Predictions of a model fitted to DFT (not calculations).

When MnPd3Si2 (Pnma, No. 62) is calculated with ML-r2SCAN meta-GGA, the square root of the mean-square Fermi velocity is 4.4 ×10⁵ m/s.
We ran ML-r2SCAN meta-GGA on MnCo2In8 (Cmmm) and found that its square root of the mean-square Fermi velocity is 4.3 ×10⁵ m/s.